La6MnPb2S14 (space group P3) by ML-HSE06 hybrid DFT => high-frequency relative permittivity 7.06
MgAs2Br2 (space group P-1), (2-32) surface by ML-r2SCAN+rVV10 => surface energy γ 0.29 J m-2